These calculated values have been blurred a little, so none is exact.

For a largely disordered Zn3Ir gate on a-ZrO2, interfacial oxygen 7 nm⁻² (remark: a learned potential made the glass), the approximate r²SCAN unrelaxed work of separation is 3.25 J/m2.
Within approximate r²SCAN+rVV10, the unrelaxed work of separation W_sep for monolayer ZrSe3 on a Ru (11-20) electrode (remark: the sheet didn't stay whole) comes to about 3.2 J/m2.
The table lists the approximate r²SCAN+rVV10 unrelaxed work of separation W_sep for monolayer GeS on an Au (100) electrode as about 0.90 J/m2.
This section concerns a crystalline Ti3HfN4 gate on a-ZrO2, interfacial oxygen 2 nm⁻² (remark: a learned potential made the glass), whose unrelaxed work of separation in approximate r²SCAN is 3.31 J/m2.
In this work, the unrelaxed work of separation W_sep for monolayer MoSSe (S side down) on an Al (110) electrode at the approximate r²SCAN+rVV10 level is about 0.6 J/m2.
As for monolayer WSi2N4 on a W (110) electrode, the unrelaxed work of separation W_sep with approximate r²SCAN+rVV10 comes out at about 0.13 J/m2.
The unrelaxed work of separation W_sep for monolayer MoSSe (S side down) on a V (100) electrode (remark: the sheet didn't stay whole), according to approximate r²SCAN+rVV10, is 4.9 J/m2.
Within the approximate r²SCAN approximation, the unrelaxed work of separation for a crystalline Cr gate on a-HfO2 (remark: a learned potential made the glass) takes the value about 3.1 J/m2.
Q: What is the approximate r²SCAN unrelaxed work of separation for a crystalline AlMo gate on a-HfSiO4, interfacial oxygen 4.5 nm⁻² (remark: a learned potential made the glass)? A: about 2.1 J/m2.
For a system consisting of crystalline MoC on amorphous ZrO2 (remark: a learned potential made the glass), the approximate r²SCAN unrelaxed work of separation is 2.73 J/m2.
System: a crystalline Nb3Pb gate on a-Al2O3, interfacial oxygen 2 nm⁻² (remark: a learned potential made the glass); functional: approximate r²SCAN; unrelaxed work of separation: 2.22 J/m2.
For a FePd gate on a-SiO2 (remark: a learned potential made the glass), the unrelaxed work of separation at the approximate r²SCAN level of theory is about 0.67 J/m2.
